Estimated by a model fitted to DFT

ML-estimated r²SCAN+rVV10 predicts that K2PtCl6 (110) (Fm-3m) deposited on Ba3As2O8 (01-12) (R-3m) has a separation work of 0.3 J/m^2. ML-estimated r²SCAN+rVV10 gives NbN (10-10) (P-6m2) deposited on Al (100) (Fm-3m) a separation work of 2.6 J/m^2. ML-estimated r²SCAN+rVV10 gives P63/mmc Zr(0001) on P4/mbm V3B2(201) a separation work of 4.4 J/m^2. ML-estimated r²SCAN+rVV10 gives Cr3C2 (001) (Pnma) deposited on La (0001) (P63/mmc) a separation work of 3.1 J/m^2. ML-estimated r²SCAN+rVV10 predicts that Ni3Si (110) (Pm-3m) deposited on TaS3 (10-1) (P21/m) has a separation work of 2.1 J/m^2. ML-estimated r²SCAN+rVV10 predicts that Pm-3m CuAu3(110) on P63/mcm Zr5Al3C(10-10) has a separation work of 3.6 J/m^2. ML-estimated r²SCAN+rVV10 predicts that Pd2Ge (10-10) (P-62m) deposited on Pt2Si3 (0001) (P63/mmc) has a separation work of 2.8 J/m^2. ML-estimated r²SCAN+rVV10 predicts that Ru (10-11) (P63/mmc) deposited on Nb3S4 (10-10) (P63/m) has a separation work of 2.6 J/m^2.